Estimated by a model fitted to DFT

We ran ML-predicted r2SCAN on migration of interstitial Bi in Cu2O (space group Pn-3m) (cuprite, charge +3) and found that its diffusion barrier is 0.85 eV.